Estimated by a model fitted to DFT

compound; symmetry; case; method; migration barrier [eV]
HfO2; P21/c; Co migration by the interstitial mechanism, monoclinic, charge +1; ML-HSE06; 3.02